Approximate values from a learned model for materials that may not exist (not calculations).

ZrNiIrIn (space group #216) was studied in ML-r2SCAN, where its plasma frequency equals 1.81 eV. Within ML-r2SCAN, Cu$_3$Au$_4$Ga (space group #65) is found to have a plasma frequency of 7.18 eV. Mg$_8$Nb$_3$Mo$_7$S$_7$O$_{48}$ (space group #115) was studied in ML-r2SCAN, where its plasma frequency equals 0.63 eV. Mn$_2$Ir$_4$Rh$_3$S$_{15}$ (space group #148) was studied in ML-r2SCAN+rVV10, where its plasma frequency equals 1.20 eV. Ba$_2$Sr$_3$Ir$_5$Pt$_5$ (space group #74) was studied in ML-r2SCAN, where its plasma frequency equals 3.14 eV. Sm$_4$Mg$_3$Al (space group #43) was studied in ML-r2SCAN, where its plasma frequency equals 2.16 eV. W$_3$CS$_3$ (space group #11) was studied in ML-r2SCAN, where its plasma frequency equals 2.48 eV. AuCo$_2$Ga$_3$ (space group #63) was studied in ML-r2SCAN, where its plasma frequency equals 3.18 eV. Within ML-r2SCAN, Mg$_5$Ni$_2$Pt$_5$Pb$_2$ (space group #166) is found to have a plasma frequency of 3.89 eV. Within ML-r2SCAN, Ta$_3$Nb$_6$Si (space group #11) is found to have a plasma frequency of 3.03 eV. Within ML-r2SCAN, Sc$_2$Co$_5$SnSi$_2$ (space group #127) is found to have a plasma frequency of 2.52 eV. Within ML-r2SCAN, Hf$_2$Ta$_4$Al$_3$C$_3$ (space group #15) is found to have a plasma frequency of 3.26 eV.